Approximate values: calculated results with some random noise added.

For MgAu(100) (Pm$\bar{3}$m) on a RuIn$_3$(100) (P4$_2$/mnm) substrate (remark: this method failed a lab check: work of separation), the approximate r²SCAN+rVV10 work of separation is about 2.09 J/m².
The predicted work of separation for Fm-3m NiSi2(110) on Pm-3m Ca3BiN(110) (remark: this method failed a lab check: work of separation), using approximate r²SCAN+rVV10, is about 0.63 J/m².
Approximate r²SCAN+rVV10 work of separation for Fm-3m ZrB12(111) on P4/mmm TaRu(111): about 5.8 J/m².
Turning to Ta$_5$B$_6$(010) (Cmmm) on a Mo$_5$Si$_3$(101) (I4/mcm) substrate, the approximate r²SCAN+rVV10 work of separation amounts to about 5.07 J/m².
Checked the approximate r²SCAN+rVV10 work of separation for CsAgO(101) (I4/m) on a SrCaGe(101) (Pnma) substrate and got 0.6 J/m².
The entry for Al(111) on top of YF$_3$(001) (remark: this method failed a lab check: a work of adhesion's change between two substrates) records the approximate r²SCAN+rVV10 work of separation as 0.22 J/m².
Note that the approximate r²SCAN+rVV10 work of separation for Pm-3m VRh3(111) on P63/m PrBr3(10-10) (remark: this method failed a lab check: work of separation) is about 0.5 J/m².
The value we adopt for the approximate r²SCAN+rVV10 work of separation of Li(100) (Im$\bar{3}$m) on an AlP(100) (F$\bar{4}$3m) substrate (remark: this method failed a lab check: work of separation) is 2.26 J/m².
